Rough figures, taken from calculations and perturbed at random

{"compound": "baddeleyite-type HfO2", "system": "1NN complex of Ti substituting for Hf with an extra N atom between lattice sites", "method": "approximate HSE06", "remark": "Ti_Hf–N_i can rearrange into a lower defect; N_i can rearrange into a lower defect", "binding energy (positive if they attract) (Fermi level at mid-gap) [eV]": 0.28}